A fitted model's guesses for materials that may not exist.

Q: What does ML-r2SCAN with HSE06 band edges give for a F-on-O substitution in SrIn2Ta2O9 (strontium indium tantalum oxide) (Cmc21, No. 36) (remark: further charges may be stable)?
A: The transition level above valence band (+1/0) is 4.13 eV.

Task: estimate the ML-r²SCAN result for C5O3Zr9 (P-6m2, No. 187).
Answer: formation energy -1.66 eV/atom

Q: What does an ML model of the study of adsorption in HSE06+D4 (starting from r2SCAN's structures) give for the (110) surface plane of Ca3Mo2O12Si3 (Ia-3d, No. 230)?
A: The adsorption energy of CH3 by HSE06+D4 is -0.25 eV.

Task: estimate the ML-r2SCAN with HSE06 band edges result for a Si-on-Al substitution in ordered Ga0.875Al0.125P (F-43m, No. 216) (remark: further charges may be stable).
Answer: transition level above valence band (+1/0) 2.21 eV